Subject: Mg1 Sb2 Si1 ML-estimated refractive index
Hi, the value is 3.55.
B2Fe0.01In0.008Mn0.98O6Sc0.032Sn0.97: ML-estimated refractive index = 1.83